Estimates, from a fitted model

Columns: ML-estimated bandgap [electron volts]; ML-estimated thermal conductivity [W/mK]; ML-estimated linear thermal expansion coefficient [10⁻⁶/K]
NaMg0.9Zn0.1Sb = 1.05 1.92 25.3
TaAg0.2Au0.8S4 = 1.12 2.45 11.3
Ni7O8 (C2/c, #15) = 3.27 23.2 11.0
Nd2SrO4 = 4.87 1.92 12.0
Zr0.26Sn0.74S3 = 1.84 1.81 12.5
PrB2BrO4 = 5.36 3.05 13.4
CaH3C3O7 = 4.65 1.98 19.8
SbGeI = 0.96 1.72 17.7
HfCo0.018Cu0.162Se2 = 0.79 1.28 10.2
Ca2VCu2S2O2 = 1.29 2.38 14.0
RuCrC6IO9 = 2.79 3.71 16.1
Li0.5Sn0.07GePb1.68S4 = 1.99 0.64 14.9
Li2SnS1.04Se1.96 = 2.33 2.20 12.2
Cmc21 KCuSbO4 = 2.34 2.99 12.8
InAgHg2Sb2Te7 = 0.48 0.381 18.0
Rh2Zn2S5 = 1.58 4.44 9.3